Surrogate-model predictions

{"compound": "TaN(10-11) [P-62m]/Ti3Ge(110)", "method": "ML-predicted r²SCAN+rVV10", "interfacial work of separation [J/m2]": 3.64}
{"compound": "Cmc21 Bi2SiO5(110) on R-3m Cs2O(10-14)", "method": "ML-predicted r²SCAN+rVV10", "interfacial work of separation [J/m2]": 0.78}
{"compound": "BaMoO3(110)/KLuS2(10-14)", "method": "ML-predicted r²SCAN+rVV10", "remark": "this method failed a lab check: work of separation", "interfacial work of separation [J/m2]": 0.97}
{"compound": "FeRh(111)/K3P(0001)", "method": "ML-predicted r²SCAN+rVV10", "remark": "this method failed a lab check: work of separation", "interfacial work of separation [J/m2]": 0.95}
{"compound": "film of TiAl(101) on NiSi(011) (MnP structure)", "method": "ML-predicted r²SCAN+rVV10", "remark": "this method has passed no lab check, and failed one on pairs that react", "interfacial work of separation [J/m2]": 3.14}
{"compound": "Pd4Se(100)/WN(0001)", "method": "ML-predicted r²SCAN+rVV10", "interfacial work of separation [J/m2]": 4.98}
{"compound": "NbGa3(001)/PdCu3(100)", "method": "ML-predicted r²SCAN+rVV10", "interfacial work of separation [J/m2]": 3.99}
{"compound": "film of Fe(110) on N-terminated Ti3AlN(111) (antiperovskite structure)", "method": "ML-predicted r²SCAN+rVV10", "remark": "this method has passed no lab check, and failed one on pairs that react", "interfacial work of separation [J/m2]": 4.01}
{"compound": "Hf3Al3C5(0001)/WS2(0001)", "method": "ML-predicted r²SCAN+rVV10", "remark": "this method failed a lab check: work of separation", "interfacial work of separation [J/m2]": 1.9}
{"compound": "Hf2Te(001)/PbSe(111)", "method": "ML-predicted r²SCAN+rVV10", "remark": "this method failed a lab check: work of separation", "interfacial work of separation [J/m2]": 0.82}
{"compound": "Pnma Cr3C2(001) on Immm LiC(101)", "method": "ML-predicted r²SCAN+rVV10", "remark": "this method failed a lab check: work of separation", "interfacial work of separation [J/m2]": 2.28}
{"compound": "film of Be(0001) on MgCO3(10−14) (calcite structure)", "method": "ML-predicted r²SCAN+rVV10", "remark": "this method failed a lab check: a work of adhesion's change between two substrates", "interfacial work of separation [J/m2]": 0.38}